Crystal; Space group; Case; Method; Remark; Result
AgBeAsS4; No. 7; (010) facet, from the bulk band edges; ML-r2SCAN; -; VBM depth below vacuum 6.33 eV
amorphous P54In20Pt14Si12 oxide; -; -; ML-r²SCAN+rVV10; a learned potential made the glass; Young's modulus 59 GPa
amorphous As–Sb–Te–Se (25 at.% As, 7 at.% Sb, 38 at.% Te and 30 at.% Se); -; -; ML-HSE06; a learned potential made the glass; predicted bandgap without tail states 1.54 eV
Co2NbS3; P21/m; -; ML-r²SCAN+rVV10; -; bulk modulus B 39.3 GPa
Fe6Co2Pd; No. 139; -; ML-r2SCAN; -; predicted Eg 0.00 eV
nickel tantalate (NiTa2O6); No. 150; -; ML-r²SCAN+U and HSE06; -; electronic dielectric constant 4.98
Ni5SnAs; P4/mmm; -; ML-r2SCAN; -; plasma energy ħω_p 3.85 eV
amorphous silicon yttrium oxide (Y/(Si+Y) = 0.13); -; -; ML-r2SCAN; a learned potential made the glass; predicted Eg (with band tails) 4.94 eV
HoTiGa8Cu2Ni5; P21/m; -; ML-r2SCAN; -; E_f -0.42 eV atom⁻¹
vanadium metal (V); No. 194; single titanium impurity atom; ML-r2SCAN; -; solution energy relative to the elemental solute 0.27 eV
bcc columbium; -; single silicon impurity atom; ML-r2SCAN; -; solution energy relative to the elemental solute -1.10 eV
ZrSeS; No. 187; Se_S defect, in the growth limit that most favours this defect; ML-r²SCAN+rVV10 with HSE06 band edges; further charges may be stable; defect formation energy at mid-gap -0.01 eV
Li3GdB6Mo2O18; C2/c; (100) surface; ML-r2SCAN; -; VBM depth below vacuum 6.99 eV
AgNiP4O12; No. 15; -; ML-r²SCAN+U; -; conduction-band effective mass 11.6 m_e
Be on c-BN(110); -; -; ML-r²SCAN with HSE06 band edges; this method failed a lab check; Schottky barrier to the conduction band 2.89 eV
ordered Mg0.8Zn0.2Se; No. 160; Al_Zn defect; an ML model of the study of a defect (r²SCAN+rVV10, against HSE06's band edges, with one trapped carrier's self-interaction removed); further charges may be stable; defect formation enthalpy at mid-gap EF under the growth conditions most favourable to the defect -0.41 eV
Ba2Sr2SiSb4; No. 14; -; ML-r²SCAN+rVV10; -; Tr(κL)/3 of the isotopically pure material at 300 K (BTE, r2SCAN functional) 1.00 W/m-K
LaMg6Cu6; No. 71; -; ML-r2SCAN; -; plasma energy ħω_p 4.17 eV
Ca2P2Se6; No. 14; P–Se antisite pair, charge: 0; ML-r2SCAN; -; formation energy of a close antisite pair 3.58 eV
trigonal Pd3P2S8 (0001)/tetragonal Sr2ZnN2 (001) interface; -; -; ML-r²SCAN+rVV10 with HSE06 band edges; -; valence band offset ΔEv (positive if lower in the substrate) -1.60 eV
Al0.1875In0.8125As/InAs heterostructure on a (001) AlAs0.25Sb0.75 substrate; -; -; ML-HSE06+SOC; this method failed a lab check; valence band offset ΔEv (positive if lower in the second layer) -0.10 eV
CsNpF8; No. 129; -; ML-r2SCAN; -; static εr 6.9
Mg6As2Ge; P-3m1; -; ML-r2SCAN; -; bulk modulus B 55 GPa
fluorite-type CdF2 (110)–Co (0001) interface; -; -; ML-r²SCAN+rVV10 with HSE06 band edges; -; Schottky barrier to the conduction band 0.65 eV
amorphous Sb–Te–Se (13 at.% Sb, 63 at.% Te and 24 at.% Se); -; -; ML-r²SCAN+rVV10; a learned potential made the glass; Young's modulus 19.2 GPa
copper (Cu); No. 225; single silicon impurity atom; ML-r2SCAN; -; solution energy relative to the elemental solute -0.22 eV
SrGe2P2; No. 58; -; ML-r2SCAN; -; predicted Eg 0.75 eV
K2SnSe2; No. 14; Nb_Se defect; an ML model of the study of a defect (r²SCAN+rVV10, against HSE06's band edges, with one trapped carrier's self-interaction removed); further charges may be stable; defect formation enthalpy at mid-gap EF under the growth conditions most favourable to the defect 3.59 eV
ScTi2C2N; I4/mmm; (110) surface; ML-r2SCAN; -; E_vac − EF 4.04 eV
dithallium trisulfide (Tl2S3); No. 36; (010) facet; ML-r²SCAN+rVV10; -; VBM depth below vacuum 4.43 eV
NbPt9Sn2; No. 123; -; ML-r2SCAN; -; plasma energy ħω_p 2.26 eV
ScGa/InAlAs2 (110); -; -; ML-r²SCAN with HSE06 band edges; this method failed a lab check; Schottky barrier to the conduction band 0.27 eV